Estimates for ideal, clean interfaces

* Fm-3m YN(100) on P42/mnm TiO2(100): ML-estimated r²SCAN+rVV10 work of separation 0.84 J/m²
* Nb(110) [Im3̄m] deposited on ZnCl₂(110) [Pna2₁]: ML-estimated r²SCAN+rVV10 (remark: this method failed a lab check: work of separation) work of separation 1.38 J/m²
* I4/mmm MoSi2(110) on Pm-3n Nb3Te(100): ML-estimated r²SCAN+rVV10 work of separation 3.47 J/m²
* P6/mmm La10Si8O3(10-10) on Fm-3m Ir(100): ML-estimated r²SCAN+rVV10 work of separation 4.29 J/m²
* P63/mmc Cd(0001) on P42/nmc HfO2(100): ML-estimated r²SCAN+rVV10 (remark: this method failed a lab check: work of separation) work of separation 0.66 J/m²
* ZrSiSe(001) [P4/nmm] deposited on V₃Sn(111) [Pm3̄n]: ML-estimated r²SCAN+rVV10 work of separation 1.53 J/m²
* Cu(111) [Fm3̄m] deposited on SrIn₂P₂(0001) [P6₃/mmc]: ML-estimated r²SCAN+rVV10 (remark: this method failed a lab check: work of separation) work of separation 2.3 J/m²
* NiS(112̄0) [R3m] deposited on CsAgO(110) [I4/m]: ML-estimated r²SCAN+rVV10 (remark: this method failed a lab check: work of separation) work of separation 0.67 J/m²
* Zr(0001) [P6₃/mmc] deposited on NiGe(101) [Pnma]: ML-estimated r²SCAN+rVV10 work of separation 3.77 J/m²
* Ce(111) on top of BaWO₄(001): ML-estimated r²SCAN+rVV10 (remark: this method failed a lab check: a work of adhesion's change between two substrates) work of separation 1.17 J/m²
* P63mc MoN(10-10) on Fd-3m CoCr2O4(100): ML-estimated r²SCAN+rVV10 (remark: this method failed a lab check: work of separation) work of separation 2.79 J/m²
* LaRh₂(111) [Fd3̄m] deposited on V₂O₅(001) [P2₁/m]: ML-estimated r²SCAN+rVV10 (remark: this method failed a lab check: work of separation) work of separation 2.85 J/m²
* Cmcm Fe3Al2Si4(001) on P63mc ZnS(10-10) [4H polytype]: ML-estimated r²SCAN+rVV10 (remark: this method failed a lab check: work of separation) work of separation 1.55 J/m²
* Co(0001) [P6₃/mmc] deposited on TiAl(101) [P4/mmm]: ML-estimated r²SCAN+rVV10 work of separation 4.41 J/m²
* Pm-3m Ba3SnO(110) on R-3c Ga2O3(01-12): ML-estimated r²SCAN+rVV10 (remark: this method failed a lab check: work of separation) work of separation 1.33 J/m²
* Pnnm Pd2B(010) on Cmcm V2B3(111): ML-estimated r²SCAN+rVV10 work of separation 3.2 J/m²
* Cr₃C₂(001) [Pnma] deposited on Ge(110) [Fd3̄m]: ML-estimated r²SCAN+rVV10 (remark: this method failed a lab check: work of separation) work of separation 3.15 J/m²
* La(111) [Fm3̄m] deposited on MoTe₂(0001) [P6₃/mmc]: ML-estimated r²SCAN+rVV10 (remark: this method failed a lab check: work of separation) work of separation 1.43 J/m²
* SmRh(100) [Pm3̄m] deposited on ZrO₂(110) [Fm3̄m]: ML-estimated r²SCAN+rVV10 (remark: this method failed a lab check: work of separation) work of separation 2.41 J/m²
* LiF(100) [Fm3̄m] deposited on MgAl₂Se₄(0001) [R3̄m]: ML-estimated r²SCAN+rVV10 work of separation 0.22 J/m²
* Al(100) [Fm3̄m] deposited on LaSF(101) [P4/nmm]: ML-estimated r²SCAN+rVV10 (remark: this method failed a lab check: work of separation) work of separation 0.86 J/m²
* P4/mmm CoPt(101) on Cmcm ZrSi2(021): ML-estimated r²SCAN+rVV10 work of separation 3.57 J/m²
* PrHg(110) [Pm3̄m] deposited on ScPd₃(110) [Pm3̄m]: ML-estimated r²SCAN+rVV10 work of separation 3.18 J/m²
* Hf₂Si(101) [I4/mcm] deposited on FeCo(110) [Pm3̄m]: ML-estimated r²SCAN+rVV10 work of separation 3.7 J/m²
* TaB₂(0001) [P6/mmm] deposited on GaN(0001)B [P6₃mc]: ML-estimated r²SCAN+rVV10 (remark: this method failed a lab check: work of separation) work of separation 4.39 J/m²
* Ga₂AsP(100) [P4̄m2] [zincblende (110)] deposited on BiOI(001) [P4/nmm]: ML-estimated r²SCAN+rVV10 work of separation 0.19 J/m²
* P42/mnm MoO2(001) on Fm-3m LiCl(100): ML-estimated r²SCAN+rVV10 (remark: this method failed a lab check: work of separation) work of separation 1.23 J/m²
* Pt(111) on top of Sc-ended ScB₂(112̄1): ML-estimated r²SCAN+rVV10 (remark: this method has passed no lab check, and failed one on pairs that react) work of separation 4.11 J/m²
* Ru₂Si(001) [Pnma] deposited on YH₂(111) [Fm3̄m]: ML-estimated r²SCAN+rVV10 work of separation 2.48 J/m²
* Gd₃BiO₃(100) [C2/m] deposited on SrBi₂Ta₂O₉(100) [Cmc2₁]: ML-estimated r²SCAN+rVV10 work of separation 1.8 J/m²
* TaSi₂(101̄0) [P6₄22] deposited on NdCd(110) [Pm3̄m]: ML-estimated r²SCAN+rVV10 work of separation 2.79 J/m²
* ZrTe₃(001) [P2₁/m] deposited on LaMg(100) [Pm3̄m]: ML-estimated r²SCAN+rVV10 work of separation 1.98 J/m²